Machine-learning estimates, not calculations

ML-HSE predicts that a vacancy of O next to a vacancy of Zr in monoclinic ZrO2 [P21/c] (remark: shallow levels aren't counted) has a double donor level (2+/+) above Ev of 1.17 eV.